{"formula": "K2SrV4O12", "sg": "P4/nbm", "xc": "ML-DFT-r2SCAN", "minimal lattice thermal conductivity (k_min) [W/(m K)]": 0.93}
{"formula": "CaNa4GeO6", "sg": "P-1", "xc": "ML-DFT-r2SCAN", "minimal lattice thermal conductivity (k_min) [W/(m K)]": 1.34}
{"formula": "Mg3Sc8Sn3Au2", "sg": "Immm", "xc": "ML-DFT-r2SCAN", "remark": "probably metallic, and in good metals electrons carry most of the heat", "minimal lattice thermal conductivity (k_min) [W/(m K)]": 0.713}
{"formula": "Ni10IrY2", "sg": "Pbam", "xc": "ML-DFT-r2SCAN", "remark": "probably metallic, and in good metals electrons carry most of the heat", "minimal lattice thermal conductivity (k_min) [W/(m K)]": 1.13}
{"formula": "Ca3ZnAl4", "sg": "Pmmn", "xc": "ML-DFT-r2SCAN", "remark": "probably metallic, and in good metals electrons carry most of the heat", "minimal lattice thermal conductivity (k_min) [W/(m K)]": 0.819}
{"formula": "Ta2Mn2Te3S2", "sg": "P63mc", "xc": "ML-r2SCAN+rVV10", "minimal lattice thermal conductivity (k_min) [W/(m K)]": 0.467}
{"formula": "Zn2YGd2Si2", "sg": "R-3m", "xc": "ML-r2SCAN+rVV10", "remark": "probably metallic, and in good metals electrons carry most of the heat", "minimal lattice thermal conductivity (k_min) [W/(m K)]": 0.748}
{"formula": "GaZn4Sc", "sg": "P6/mmm", "xc": "ML-DFT-r2SCAN", "remark": "probably metallic, and in good metals electrons carry most of the heat", "minimal lattice thermal conductivity (k_min) [W/(m K)]": 0.85}